ML-RPBE gives the (010) surface of Y3AgSe2 (space group Immm) a RPBE-calculated adsorption energy E_ads for CO of -0.99 eV.